Within ML-DFT (r2SCAN), Pt2AuZn [P4/mmm] is found to have a predicted band gap E_g of 0.00 eV.
Sr2Pt4Ge3Si [P-4m2] was studied in ML-DFT (r2SCAN), where its predicted band gap E_g equals 0.00 eV.